Neither calculated nor measured, every value below is a machine-learned model's estimate of what the named method would find. Some random noise has been added.

The interface segregation energy obtained with estimated r²SCAN for NiAl on Si(110) with magnesium substituting for Si at the interface (remark: an idealized interface) is -3.3 eV.
Using estimated r²SCAN, we find that the dopant segregation energy for beryllium on a host lattice site in the interfacial region of CaGe$_{2}$/Si(111) (remark: an idealized interface) is -0.23 eV.
As for the Au(001)/zircon-type ZrSiO$_{4}$(101) stack with 1.1e15 hydrogen atoms per square centimetre between the layers (remark: not checked against measurements), the relaxed work of separation (cost per unit area of detaching the film, with the impurity on the more favourable face) with estimated r²SCAN comes out at 0.2 J m⁻².
The value we adopt for the estimated r²SCAN impurity-modified work of separation of A-type sesquioxide-type La$_{2}$O$_{3}$(0001) covered first with nitrogen at a dose of 1.1e15 cm^-2 and then with Cr(110) (remark: not checked against measurements) is 1.0 J m⁻².
Property: interfacial segregation energy; system: phosphorus at a site normally held by Ge at the Ge(001) face beneath a layer of ZrSi$_{2}$ (remark: an idealized interface); estimated r²SCAN value: -2.3 eV.
The segregation energy (dopant energy at the best interface site minus that inside the semiconductor) obtained with estimated r²SCAN for a single scandium interstitial at the buried interface of Sb (arsenic type)-covered Si(111) (remark: an idealized interface) is about -2.06 eV.
Estimated r²SCAN interface segregation energy (lowest-energy interface site minus semiconductor bulk site) for TaGe$_{2}$ on Si(001) with a substitutional bismuth atom at the interface (remark: an idealized interface): -1.17 eV.
In this work, the Eb for neutral defects (> 0 is attractive) for a pair made of a substitutional W impurity and a substitutional Li impurity (W(Si)–Li(Si)) in silicon at the estimated HSE level is 2.17 eV.
Turning to a nearest-neighbor Zn_Ge–C_Ge pair in zinc-blende Si₀.₅Ge₀.₅ (an ordered alloy), the estimated HSE pair binding energy (neutral pair from neutral constituents, isolated defects minus complex) amounts to about 0.4 eV.
If you need the relaxed film-substrate work of separation for the interface between Ir(001) and rock salt-type VN(110) containing 7.7 atoms of sulfur per square nanometre (remark: this method has passed no lab check, and failed one on pairs that react), estimated r2SCAN+rVV10 gives 1.9 J m⁻².
The estimated HSE functional places the pairing energy for neutral pair from neutral constituents (positive = bound) for the Pt_Zn–S_O pair in wurtzite ZnO (P63mc, hexagonal) at about 1.1 eV.
Evaluating the binding energy for neutral defects (positive = bound) for a tellurium-on-oxygen substitution paired with a molybdenum-on-copper substitution in dicopper oxide (Pn$\bar{3}$m) with estimated HSE gives 0.59 eV.
The estimated r2SCAN+rVV10 result for the work of separation (relaxed separated slabs minus the joined interface, per unit area, with the impurity on its preferred side) of the Pb(001)/MnP-type NiSi(111) interface with hydrogen at a coverage of 0.33 ML (remark: this method has passed no lab check, and failed one on pairs that react) is about 1.5 J m⁻².
If you need the relaxed interfacial work of separation for the Rh(001)/In$_{2}$O$_{3}$(110) (bixbyite type) interface after the addition of 0.74 ML of sulfur (remark: not checked against measurements), estimated r²SCAN gives 0.0 J m⁻².
We consider an overlayer of Ag(111) on Mo-terminated A15-type Mo$_{3}$Si(001) with 2.8 atoms/nm² of zirconium at the buried interface (remark: this method has passed no lab check, and failed one on pairs that react), for which the estimated r2SCAN+rVV10 work of separation after relaxation is 2.5 J m⁻².
The estimated r²SCAN value of the dopant segregation energy for an interface between Al and Ge(001) containing the boron-on-Ge substitution (remark: an idealized interface) is -0.3 eV.
For a system consisting of a cluster of one Te and one C substituted next to a vacancy in diamond cubic Si (Fd-3m), the estimated HSE total binding energy (neutral cluster relative to all its separate neutral parts, positive if bound) is 3.4 eV.
